{"compound": "amorphous 80.6ZnO·7.5In₂O₃·11.8WO₃", "method": "ML-r²SCAN with HSE06's shift", "remark": "a learned potential made the glass; this method failed a lab check", "estimated Tauc gap [eV]": 2.88}